Surrogate-model predictions (not simulated directly):

We ran an ML model of a dielectric-dependent hybrid+SOC on the Pb$_{0.5}$Ba$_{0.5}$TiO$_{3}$/SrSnO$_{3}$ interface, pseudomorphic on GdScO$_{3}$(001) (remark: this method failed a lab check) and found that its barrier height for holes going from Ba$_{0.5}$Pb$_{0.5}$TiO$_{3}$ to SrSnO$_{3}$ is 1.59 eV. When the BaTi$_{0.75}$Zr$_{0.25}$O$_{3}$/PbSn$_{0.5}$Zr$_{0.5}$O$_{3}$ interface, pseudomorphic on SrHfO$_{3}$(001) is calculated with an ML model of a dielectric-dependent hybrid+SOC (remark: this method failed a lab check), the barrier height for holes going from BaZr$_{0.25}$Ti$_{0.75}$O$_{3}$ to PbZr$_{0.5}$Sn$_{0.5}$O$_{3}$ is -0.54 eV. When SrSnO3/SrHf0.75Sn0.25O3 on Ca0.5Pb0.5HfO3(001) is calculated with an ML model of a dielectric-dependent hybrid+SOC (remark: this method failed a lab check), the barrier height for holes going from SrSnO$_{3}$ to SrHf$_{0.75}$Sn$_{0.25}$O$_{3}$ is -0.08 eV. We ran an ML model of a dielectric-dependent hybrid+SOC on K0.5Ag0.5TaO3/SrHfO3 on SrTiO3(001) (remark: this method failed a lab check) and found that its barrier height for holes going from K$_{0.5}$Ag$_{0.5}$TaO$_{3}$ to SrHfO$_{3}$ is 0.62 eV. We ran an ML model of a dielectric-dependent hybrid+SOC on the PbTiO$_{3}$/Pb$_{0.5}$Sr$_{0.5}$TiO$_{3}$ interface, pseudomorphic on Ba$_{0.5}$Pb$_{0.5}$TiO$_{3}$(001) (remark: this method failed a lab check) and found that its barrier height for holes going from PbTiO$_{3}$ to Sr$_{0.5}$Pb$_{0.5}$TiO$_{3}$ is 0.06 eV. When the Pb$_{0.5}$Sr$_{0.5}$SnO$_{3}$/La$_{0.5}$Bi$_{0.5}$Al$_{0.25}$Sc$_{0.75}$O$_{3}$ interface, pseudomorphic on LaScO$_{3}$(001) is calculated with an ML model of a dielectric-dependent hybrid+SOC (remark: this method failed a lab check), the barrier height for holes going from Sr$_{0.5}$Pb$_{0.5}$SnO$_{3}$ to La$_{0.5}$Bi$_{0.5}$Al$_{0.25}$Sc$_{0.75}$O$_{3}$ is -0.20 eV. When BiAlO3/SrGeO3 on YAl0.5Sc0.5O3(001) is calculated with an ML model of a dielectric-dependent hybrid+SOC (remark: this method failed a lab check), the barrier height for holes going from BiAlO$_{3}$ to SrGeO$_{3}$ is 0.68 eV. When SrZrO3/KTaO3 on Ba0.5Sr0.5ZrO3(001) is calculated with an ML model of a dielectric-dependent hybrid+SOC (remark: this method failed a lab check), the barrier height for holes going from SrZrO$_{3}$ to KTaO$_{3}$ is -0.57 eV.